Estimates for ideal, clean interfaces

Hf(10$\bar{1}$0) on top of KSmS$_2$(10$\bar{1}$4)
functional: ML-predicted r2SCAN+rVV10
remark: this method failed a lab check: work of separation
ideal work of separation (W$_{sep}$): 1.5 J/m²

Pd$_4$S(100) on top of Zr$_5$Ge$_3$(10$\bar{1}$0)
functional: ML-predicted r2SCAN+rVV10
ideal work of separation (W$_{sep}$): 4.5 J/m²

BaPdS$_2$(110) on top of LaGaO$_3$(110)
functional: ML-predicted r2SCAN+rVV10
ideal work of separation (W$_{sep}$): 0.7 J/m²

Fm-3m LaH2(110) on Pnma ThS2(100)
functional: ML-predicted r2SCAN+rVV10
remark: this method failed a lab check: work of separation
ideal work of separation (W$_{sep}$): 1.3 J/m²

Nb$_2$Se(100) on top of MgAu(110)
functional: ML-predicted r2SCAN+rVV10
ideal work of separation (W$_{sep}$): 1.6 J/m²

Hf(10$\bar{1}$0) on top of Os(0001)
functional: ML-predicted r2SCAN+rVV10
ideal work of separation (W$_{sep}$): 5.3 J/m²

Ru(0001) on top of CaH$_2$(100)
functional: ML-predicted r2SCAN+rVV10
remark: this method failed a lab check: work of separation
ideal work of separation (W$_{sep}$): 2.3 J/m²

Cu(001) on rutile-type TiO$_2$(110)
functional: ML-predicted r2SCAN+rVV10
remark: this method failed a lab check: a work of adhesion's change between two substrates
separation work: 1.4 J/m²

Al(111) on MoN-terminated MoN(11$\bar{2}$0)
functional: ML-predicted r2SCAN+rVV10
remark: this method has passed no lab check, and failed one on pairs that react
separation work: 3.2 J/m²

PbTe(100) on top of NiF$_2$(100)
functional: ML-predicted r2SCAN+rVV10
ideal work of separation (W$_{sep}$): 0.5 J/m²

ZrH$_2$(101) on top of IrGe$_4$(10$\bar{1}$1)
functional: ML-predicted r2SCAN+rVV10
ideal work of separation (W$_{sep}$): 1.9 J/m²

SrSn(111) on top of NbC(100)
functional: ML-predicted r2SCAN+rVV10
ideal work of separation (W$_{sep}$): 1.1 J/m²